Rough figures, taken from calculations and perturbed at random

rutile GeO2 (P42/mnm), vacancy of Ge next to a vacancy of O by approximate HSE (remark: v_Ge–v_O(+2) can rearrange into a lower defect; the host may rearrange around v_Ge–v_O(+2); a lower state of v_Ge–v_O(+2) may be missing; the host may rearrange around v_Ge–v_O(+1); v_Ge–v_O can rearrange into a lower defect) -> transition level above valence band (+2/+1) 0.63 eV
ZnO, (Ga(Zn) + V(Zn)) complex by approximate HSE -> transition level above valence band (0/-1) 0.99 eV
GaP (F-43m), Pd migration by the interstitial mechanism, zinc-blende, charge 0 by approximate HSE -> migration barrier (in all three dimensions) 0.06 eV
β-Ga2O3 (C2/m), Mg on Ga's site next to a vacancy of Ga by approximate HSE (remark: Mg_Ga–v_Ga(-1) has rearranged away from the named sites; Mg_Ga–v_Ga can rearrange into a lower defect; v_Ga can rearrange into a lower defect) -> binding energy (positive if they attract) (Mg_Ga(-1) + v_Ga(0) → Mg_Ga–v_Ga(-1)) -0.02 eV
rhombohedral AlLaO3 (R-3c), (N(O) + V(O)) complex by approximate HSE -> binding energy (positive if they attract) (N_O(+1) + v_O(+2) → N_O–v_O(+3)) 0.15 eV
4H-SiC, (B(Si) + Be(Si)) complex by approximate HSE -> binding energy (positive if they attract) (B_Si(-1) + Be_Si(-1) → B_Si–Be_Si(-2)) -0.29 eV
diamond (C), (Al(C) + Si(C)) complex by approximate HSE -> binding energy (positive if they attract) (Fermi level at mid-gap) -3 eV
monoclinic ZrO2, (Mg(Zr) + F(i)) complex by approximate HSE (remark: Mg_Zr–F_i(-1) can rearrange into a lower defect; Mg_Zr–F_i can rearrange into a lower defect) -> transition level above valence band (-1/-3) 2.13 eV
bixbyite Y2O3, interstitial lithium (Li(i)) diffusion, q=+1 by approximate r²SCAN -> migration barrier (in all three dimensions) 1.1 eV
wurtzite GaN (P63mc), interstitial N next to interstitial N by approximate HSE -> binding energy (positive if they attract) (N_i(0) + N_i(0) → N_i–N_i(0)) 1.78 eV
polar orthorhombic HfO2, interstitial bromine (Br(i)) diffusion, q=+1 by approximate r²SCAN -> migration barrier (along [1 0 0]) 1 eV
h-BN (P63/mmc), Mg on B's site next to Si on B's site by approximate HSE -> binding energy (positive if they attract) (Fermi level at mid-gap) 1.29 eV